Output of a DFT surrogate for real and hypothetical materials:

When hydrogen in an interstitial position (H_i) in tetragonal SrMoO4 (strontium molybdate) (I41/a, #88) is calculated with ML-r2SCAN with HSE06 band edges (remark: further charges may be stable), the transition level above valence band (+1/0) is 3.90 eV.
When a hexagonal BeS3(10-12) slab (P63/mmc, #194) is calculated with ML-r2SCAN, the work function is 5.45 eV.
We ran ML-HSE06 on triclinic Ba3Sr4Ca2As6 (P-1, #2) and found that its predicted band gap is 1.68 eV.
When K2Zn2ZrS5 (Cm) is calculated with ML-r2SCAN, the mean lattice thermal conductivity with one isotope of each element at 300 K by the Boltzmann equation in r2SCAN is 1.45 W/(m K).
When monoclinic InPS3 (P21/c, #14) is calculated with ML-GW (G₀W₀@r2SCAN), the predicted band gap is 2.84 eV.
We ran ML-r2SCAN+rVV10 with HSE06 band edges on monolayer SnSe on NbN(100) (remark: this method failed a lab check) and found that its electron barrier is 0.33 eV.
We ran ML-r2SCAN with HSE06 band edges on c-BN(001) covered by MgCu2 (remark: this method failed a lab check) and found that its electron barrier is 3.38 eV.
We ran ML-r2SCAN+rVV10 on Co(OH)2 in bilayer form (remark: this method failed a lab check) and found that its work of separation is 0.621 J/m².
We ran ML-r2SCAN+rVV10 on R-3m Bi(0001) on Pm-3m TaIr3(111) (remark: this method failed a lab check) and found that its work of separation is 1.88 J/m².
When the CoRh/a-ZrO2 interface is calculated with ML-r2SCAN (remark: a learned potential made the glass; this method failed a lab check), the effective work function is 4.68 eV.
We ran ML-r2SCAN on tetragonal SrPdPtIn2 (P4/nmm, #129) and found that its formation energy is -0.77 eV/atom.
We ran ML-r2SCAN on a-SiO2/TeO_x/a-HfO2 (10.9×10¹⁴ Te atoms/cm² in the interlayer) (remark: a learned potential made the glass; this method failed a lab check; the HfO2 is largely crystalline) and found that its threshold shift is -0.913 V.
We ran ML-r2SCAN on ZnY on amorphous HfSiO4 (remark: a learned potential made the glass) and found that its unrelaxed work of separation is 2.53 J/m².
We ran ML-r2SCAN on cubic TiNiPb (F-43m, #216) (temperature: 300) and found that its mean lattice thermal conductivity with one isotope of each element at 300 K by the Boltzmann equation in r2SCAN is 14.0 W/(m K).
When amorphous Zr–Ti–Al–O (21.7 at.% Zr, 9.1 at.% Ti, 3 at.% Al and 66.2 at.% O) is calculated with ML-r2SCAN with HSE06's shift (remark: a learned potential made the glass; this method failed a lab check), the predicted Tauc gap is 4.38 eV.
When interstitial cadmium (Cd_i) in rhombohedral Ba2Cd2As2S (R-3m, #166) (in the growth that favours it most) is calculated with ML-r2SCAN+rVV10 with HSE06 band edges (remark: further charges may be stable), the formation energy with Fermi level in mid gap is 1.53 eV.